Approximate values from a learned model (not simulated directly)

[ML-r²SCAN] a-Si0.49Ta0.33Mg0.18O1.985 (remark: a learned potential made the glass): formation energy = -2.93 eV/atom
[ML-r²SCAN+D3] a-S61Sb14Se25 (remark: a learned potential made the glass): formation energy = 0.02 eV/atom
[ML-r²SCAN] a-SiSrYOxNy (Si:Sr:Y = 56:33:11, O:N = 67:33) (remark: a learned potential made the glass): formation energy = -2.53 eV/atom
[ML-r²SCAN] amorphous Si55Mg28Ti17 oxide (remark: a learned potential made the glass): formation energy = -2.96 eV/atom
[ML-r²SCAN+D3] a-Ge6Se44Si6Te44 (remark: a learned potential made the glass): formation energy = -0.02 eV/atom
[ML-r²SCAN] a-GeOxNy (O:N = 71:29) (remark: a learned potential made the glass): formation energy = -1.58 eV/atom
[ML-r²SCAN+D3] a-Ge8S54Sb9Si29 (remark: a learned potential made the glass): formation energy = -0.42 eV/atom
[ML-r²SCAN+D3] a-As19Ge16Se41Te24 (remark: a learned potential made the glass): formation energy = -0.03 eV/atom
[ML-r²SCAN] amorphous Si53Ti34Sr13 oxynitride with 24% N (remark: a learned potential made the glass): formation energy = -2.54 eV/atom
[ML-r²SCAN] a-YSiSrOxNy (Y:Si:Sr = 43:38:19, O:N = 68:32) (remark: a learned potential made the glass): formation energy = -2.75 eV/atom
[ML-r²SCAN] a-Si0.8Mg0.15Ta0.05O1.875 (remark: a learned potential made the glass): formation energy = -2.90 eV/atom
[ML-r²SCAN] a-AlSiOxNy (Al:Si = 60:40, O:N = 94:6) (remark: a learned potential made the glass): formation energy = -2.89 eV/atom
[ML-r²SCAN] a-Sc0.29Y0.28Al0.26Si0.17O1.585 (remark: a learned potential made the glass): formation energy = -3.44 eV/atom
[ML-r²SCAN] a-SiMgOxNy (Si:Mg = 91:9, O:N = 72:28) (remark: a learned potential made the glass): formation energy = -2.30 eV/atom
[ML-r²SCAN] amorphous Al68Si23Y6Ta3 oxide (remark: a learned potential made the glass): formation energy = -3.11 eV/atom
[ML-r²SCAN+D3] a-As11Ge9S31Sb27Te22 (remark: a learned potential made the glass): formation energy = -0.08 eV/atom
[ML-r²SCAN] a-Al0.45Si0.32Sc0.18Sr0.05O1.635 (remark: a learned potential made the glass): formation energy = -3.18 eV/atom
[ML-r²SCAN+D3] a-As7Ge30Se51Si12 (remark: a learned potential made the glass): formation energy = -0.17 eV/atom
[ML-r²SCAN+D3] a-Sb37Se34Te29 (remark: a learned potential made the glass): formation energy = -0.10 eV/atom
[ML-r²SCAN+D3] a-Sb23Te77 (remark: a learned potential made the glass): formation energy = 0.04 eV/atom
[ML-r²SCAN+D3] a-Ge27S60Sb13 (remark: a learned potential made the glass): formation energy = -0.24 eV/atom
[ML-r²SCAN] amorphous Ba35Si33Pd32 oxide (remark: a learned potential made the glass): formation energy = -2.45 eV/atom
[ML-r²SCAN+D3] a-As16Sb10Se54Te20 (remark: a learned potential made the glass): formation energy = -0.01 eV/atom
[ML-r²SCAN+D3] amorphous Ge18Si11Ir45Se26 (remark: a learned potential made the glass): formation energy = -1.04 eV/atom
[ML-r²SCAN+D3] a-Ge40S7Te53 (remark: a learned potential made the glass): formation energy = 0.03 eV/atom
[ML-r²SCAN+D3] a-Ge21S73Sb6 (remark: a learned potential made the glass): formation energy = -0.18 eV/atom
[ML-r²SCAN] amorphous As84Ta12Ti4 oxynitride with 35% N (remark: a learned potential made the glass): formation energy = -1.44 eV/atom
[ML-r²SCAN+D3] a-Ge14S86 (remark: a learned potential made the glass): formation energy = -0.07 eV/atom
[ML-r²SCAN] a-GeTiOxNy (Ge:Ti = 93:7, O:N = 64:36) (remark: a learned potential made the glass): formation energy = -1.53 eV/atom
[ML-r²SCAN+D3] a-As19Ga5Ge6Se70 (remark: a learned potential made the glass): formation energy = -0.10 eV/atom
[ML-r²SCAN+D3] a-Se61Si18Te21 (remark: a learned potential made the glass): formation energy = -0.17 eV/atom
[ML-r²SCAN] a-SiInOxNy (Si:In = 63:37, O:N = 86:14) (remark: a learned potential made the glass): formation energy = -2.35 eV/atom